Neural-network predictions (not simulated directly).

With ML-r²SCAN+rVV10, we obtain for a neutral Te vacancy in Sr3Ca2As2Te2 [P-1] (Te-rich) an E_f of 4.57 eV.
Calculations on Al2ZrO5 [Pnnm] with ML-r²SCAN yield a valence-band hole effective mass of 2.31 m_e.